compound & space group & system & functional & remark & result \\
\hline
amorphous Y42Si26Al22Ti10 oxide & - & - & ML-HSE06 & a learned potential made the glass & predicted band gap including tail states 4.80 eV \\
monolayer MoS2 on Co(0001) & - & - & ML-r2SCAN+rVV10 & - & unrelaxed W$_{sep}$ 1.32 J m-2 \\
SnZnCu$_2$SeS$_3$ & #1 & substitutional Rh on the Sn site, at the allowed chemical potentials that minimize its formation energy & ML-r2SCAN with HSE06 band edges & further charges may be stable & formation energy (E$_F$ = E$_g$/2) 1.87 eV \\
Pt3P2S8 & P-3m1 & - & ML-r2SCAN+rVV10 & without LO-TO splitting & highest Γ-point phonon frequency 736 cm^-1 \\
AgRb$_2$As & #63 & (001) face & ML-r2SCAN+rVV10 & - & E$_{surf}$ 0.40 J m-2 \\
amorphous Ta0.8Mg0.2O2.2 on SiGe & - & - & ML-r2SCAN with hybrid band edges & a learned potential made the glass; this method failed a lab check & conduction band offset ΔE$_c$ (positive if lower in SiGe) 1.19 eV \\
silver phosphate (110) (P$\bar{4}$3n)/Sr$_3$GaN$_3$(0001) (P6$_3$/m) heterostructure & - & - & ML-r2SCAN+rVV10 with HSE06 band edges & - & valence band offset ΔE$_v$ (positive if lower in Sr$_3$GaN$_3$) -0.96 eV \\
Sr2Pt4AgGe3 & P-4m2 & (001) surface & ML-RPBE & - & *OH adsorption energy ΔE from RPBE -1.01 eV \\
RhLa$_2$Se & #166 & - & ML-r2SCAN & - & rigidity modulus 27.7 GPa \\
1L α-In$_2$Se$_3$ (tetrahedral indium down) in contact with cobalt(10$\bar{1}$0) & - & - & ML-r2SCAN+rVV10 with HSE06 band edges & this method failed a lab check & φ$_{Bn}$ 0.20 eV \\
La4RhAl & F-43m & - & ML-r2SCAN & - & plasma energy ħω_p 1.45 eV \\
HgBaRbAs & #216 & (100) face & ML-r2SCAN+rVV10 & - & E$_{surf}$ 0.48 J m-2 \\